{"formula": "Ag3SbSe2S2", "sg": "C2", "case": "Sr_Ag center, defect formation energy minimized over growth conditions", "xc": "ML-r2SCAN+rVV10 with HSE06 band edges", "remark": "further charges may be stable", "formation energy ΔE_f with the Fermi level at the center of the bandgap [eV]": 1.15}
{"formula": "Sr16PdPb7O32", "sg": "Pm", "xc": "ML-r2SCANh", "ΔE_f [eV/atom]": -2.21}